According to ML-r²SCAN, cadmium sulfide (10$\bar{1}$0) contacted by Ca$_3$Au has an energy per unit interface area of -3.1 J m⁻².

According to ML-r²SCAN, gallium phosphide (100) contacted by Pt$_5$Ga$_3$ has an energy per unit interface area of 0.6 J m⁻².